ML-DFT (r2SCAN) predicts that LaIr₄Ge₃Si₉ (R3, #146) has a G of 87 GPa.